# Approximate values from a learned model (not first-principles results)

We ran ML-r2SCAN+rVV10 on the Sr-terminated SrHfO3(101)/Tl(0001) interface (remark: this method failed a lab check) and found that its work of adhesion (capped at twice the metal surface energy) is 0.61 J/m^2. When the La self-interstitial (La_i) in triclinic La2W2O9 in P-1, no. 2 (in the growth that favours it most) is calculated with ML-r2SCAN with HSE06 band edges (remark: further charges may be stable), the E_f(q = 0, E_F = E_VBM) is 4.96 eV. We ran ML-r2SCAN on monoclinic ScAlTiO5 in P21/c, no. 14 and found that its estimated band gap volume deformation potential is -1.84 eV. We ran ML-r2SCAN on GdAgSe2 in P-421m and found that its largest squared electromechanical coupling factor for thickness-shear vibration is 1.0 %. When tetragonal Rh2CoGa in I4/mmm, no. 139 is calculated with ML-r2SCAN, the reflectance at a wavelength of 650 nm is 56.2 %. When trigonal La3Al3In5Cu2Sn6 in P-3m1, no. 164 is calculated with ML-r2SCAN, the cell volume per atom is 26.3 Å^3/atom. When Ba6GaRu2O12 in R-3m (at 300 K) is calculated with ML-r2SCAN, the v_median of heat-carrying phonons is 2.59 km/s. We ran ML-r2SCAN on rhombohedral Zn12GaCu2Ru2 in R-3m, no. 166 and found that its smallest principal value of unscreened ħω_p is 3.75 eV.